Neural-network predictions for known or invented materials (not simulated directly).

A (010)-oriented surface of CdSi2P [Pmn2_1, orthorhombic] was studied in ML-r2SCAN, where its ionization energy equals 4.3 eV.
Within ML-r2SCAN with HSE06 band edges, the F_O defect in yttrium pyrosilicate [Fd-3m, cubic] (in the growth environment that most promotes this defect) (remark: further charges may be stable) is found to have an E_form (EF at midgap) of -0.2 eV.
Within ML-r2SCAN, Se-As-Ge-P glass (18 at.% As, 14 at.% Ge and 5 at.% P, balance Se) (remark: a learned potential made the glass) is found to have an ε(0) of 9.
Within ML-r2SCAN+rVV10, Al4Ga2Te2SeS6 [C2/c] is found to have a me* of 0.5 m_e.